Estimated by a model fitted to DFT

compound; theory; remark; work of separation [J/m²]
C2/c Cu6Sn5(110)/I41/amd Sn(100) stack; surrogate r²SCAN+rVV10; -; 1.37
Cmcm Sr3Sn2O7(100)/F-43m BeTe(100) stack; surrogate r²SCAN+rVV10; -; 1.71
Fm-3m Pt(111)/Fm-3m PtSn2(111) stack; surrogate r²SCAN+rVV10; -; 2.62
Fd-3m MgCu2(100) on Fm-3m Cs2SnCl6(110); surrogate r²SCAN+rVV10; this method failed a lab check: work of separation; 0.91
Fm-3m Pt(110)/F-43m TiCoSb(110) stack; surrogate r²SCAN+rVV10; this method failed a lab check: work of separation; 4.17
Pm-3m YAg(100) on P4/nmm LaSF(001); surrogate r²SCAN+rVV10; this method failed a lab check: work of separation; 1.54
C2/c GdNbO4(010)/Pbcm TlF(100) stack; surrogate r²SCAN+rVV10; -; 0.39
P-3m1 TiSe2(0001) on I4/mcm Mo2B(101); surrogate r²SCAN+rVV10; -; 1.89
P42/mnm RuO2(100) on Fm-3m Co2MnSn(100); surrogate r²SCAN+rVV10; -; 3.51
P63/mmc Sr(0001) on P-3m1 Ta2C(0001); surrogate r²SCAN+rVV10; -; 2.08
P-4m2 AlInAs2(100) [zincblende (110)]/P42/nmc ZrO2(100) stack; surrogate r²SCAN+rVV10; -; 0.96
I4/mmm Pt2Si(100)/Fm-3m Pt(110) stack; surrogate r²SCAN+rVV10; -; 3.55
P42/mnm MnF2(110) on Fm-3m CaO(100); surrogate r²SCAN+rVV10; -; 1.01
Pnma ZrPtGe(001)/I41/amd ZrSiO4(100) stack; surrogate r²SCAN+rVV10; this method failed a lab check: work of separation; 1
P63/mcm Ti5Si3(10-10) on P2/c ScNbO4(110); surrogate r²SCAN+rVV10; this method failed a lab check: work of separation; 2.99
P63/mmc Sr(10-11) on Pm-3m RuAl(100); surrogate r²SCAN+rVV10; -; 2.53
Pnma SrY2O4(001)/P21/m TiS3(001) stack; surrogate r²SCAN+rVV10; -; 0.53
R-3 ZnPtF6(01-12)/P4/ncc Sr3SiO5(110) stack; surrogate r²SCAN+rVV10; -; 1.31
Pm-3m TbMg(110) on Pna21 CdP2(110); surrogate r²SCAN+rVV10; this method failed a lab check: work of separation; 1.76
Pm-3m ScRh3(110)/I-42d ZnSiAs2(100) stack; surrogate r²SCAN+rVV10; this method failed a lab check: work of separation; 2.87
Tl(0001)/TaN-terminated Ta2N(10−11) (ε-Fe2N structure) interface; surrogate r²SCAN+rVV10; this method has passed no lab check, and failed one on pairs that react; 1.43
R-3m SrSn2As2(0001)/C2/m In2Ge2O7(010) stack; surrogate r²SCAN+rVV10; this method failed a lab check: work of separation; 0.87
P213 PdGa(110)/F-43m AlP(110) stack; surrogate r²SCAN+rVV10; this method failed a lab check: work of separation; 1.58
R-3m RbDyS2(0001) on I222 Ag2BaSnS4(010); surrogate r²SCAN+rVV10; -; 0.35
P63/mmc Ta3AlC2(0001)/R-3m CsICl2(10-11) stack; surrogate r²SCAN+rVV10; this method failed a lab check: work of separation; 2.11
P-6m2 MoC(10-10)/I-42m Ag2ZnSnS4(103) stack; surrogate r²SCAN+rVV10; this method failed a lab check: work of separation; 1.6
P63/mmc Ti3Al(0001)/I4/m Nb5Te4(100) stack; surrogate r²SCAN+rVV10; -; 1.59
Pm-3m NiAl(110)/P21/m Ir4Si5(001) stack; surrogate r²SCAN+rVV10; -; 3.11
P-3m1 Nd2O2S(0001)/Pm-3m LaAlO3(110) stack; surrogate r²SCAN+rVV10; -; 1.46
P4/mmm MnGa(001)/Fm-3m Rb2SnCl6(100) stack; surrogate r²SCAN+rVV10; this method failed a lab check: work of separation; 0.57
P63mc Ru7B3(10-10)/P63/mmc Mg(10-11) stack; surrogate r²SCAN+rVV10; -; 3.43
R-3m Ba3Nb2O8(0001)/P63mc AlN(0001)A stack; surrogate r²SCAN+rVV10; -; 2.47